Machine-learning estimates, not calculations

Within ML-r2SCAN+rVV10, cubic TmMg(100) on top of bcc lithium(100) is found to have a work of separation of 1.5 J/m². Within ML-r2SCAN+rVV10, rutile ruthenium dioxide (110) on top of cubic barium telluride (100) (remark: this method failed a lab check: work of separation) is found to have a work of separation of 1.2 J/m².